Machine-learning estimates, not calculations

{"compound": "SiGe, ordered as zinc blende (the real alloy is random)", "system": "substitutional gold on the silicon sublattice paired with a Mg_Ge substitution", "method": "ML-predicted HSE06", "charge-conserving binding energy for Au_Si(0) + Mg_Ge(0) → Au_Si–Mg_Ge(0) [eV]": 1.24}